Estimates for ideal, clean interfaces

compound & theory & remark & result \\
\hline
Pm-3m PbTiO3(100) on I-4 Cu2ZnSnS4(100) & ML-predicted r²SCAN+rVV10 & - & separation work 0.46 J m-2 \\
Pm$\bar{3}$m RbGeI$_{3}$ (100)/P4/nmm AcOCl (001) junction & ML-predicted r²SCAN+rVV10 & - & separation work 0.28 J m-2 \\
Fm$\bar{3}$m Cu (100)/I4/mmm Li$_{2}$CN$_{2}$ (101) junction & ML-predicted r²SCAN+rVV10 & this method failed a lab check: work of separation & separation work 0.59 J m-2 \\
CaMoO$_{4}$ (112) covered by Ta (110) & ML-predicted r²SCAN+rVV10 & this method failed a lab check: a work of adhesion's change between two substrates & ideal work of separation (W$_{sep}$) 2.14 J m-2 \\
Pca2$_{1}$ HfO$_{2}$ (110)/Fm$\bar{3}$m CaO (100) junction & ML-predicted r²SCAN+rVV10 & - & separation work 1.16 J m-2 \\
Fm$\bar{3}$m Pd (111)/P2$_{1}$3 PdGa (110) junction & ML-predicted r²SCAN+rVV10 & - & separation work 3.85 J m-2 \\
Pm-3m Ti3AlC(100) on Fm-3m Al(100) & ML-predicted r²SCAN+rVV10 & - & separation work 2.6 J m-2 \\
R$\bar{3}$m RbLuO$_{2}$ (0001)/P$\bar{3}$m1 La$_{2}$O$_{2}$S (0001) junction & ML-predicted r²SCAN+rVV10 & - & separation work 0.22 J m-2 \\